Estimates for ideal, clean interfaces

hexagonal YSi2(10-11) grown on NiSb(10-10) was studied in ML-r2SCAN+rVV10, where its work of separation equals 1.36 J/m².

Co2FeAl(111) grown on CeO2(111) was studied in ML-r2SCAN+rVV10 (remark: this method failed a lab check: work of separation), where its work of separation equals 2.9 J/m².

Within ML-r2SCAN+rVV10, NbGa3(101) grown on BeSiN2(010) (remark: this method failed a lab check: work of separation) is found to have a work of separation of 1.94 J/m².

Within ML-r2SCAN+rVV10, LaPd3(110) grown on TaB(001) is found to have a work of separation of 4.08 J/m².

Co2MnGa(110) grown on ScAl3(110) was studied in ML-r2SCAN+rVV10, where its work of separation equals 3.68 J/m².

Within ML-r2SCAN+rVV10, SrPd5(0001) grown on IrO2(110) is found to have a work of separation of 2.39 J/m².

KMgF3(110) grown on Mg3Sb2(0001) was studied in ML-r2SCAN+rVV10, where its work of separation equals 0.81 J/m².

Pt6Si5(001) grown on YPO4(100) was studied in ML-r2SCAN+rVV10 (remark: this method failed a lab check: work of separation), where its work of separation equals 0.99 J/m².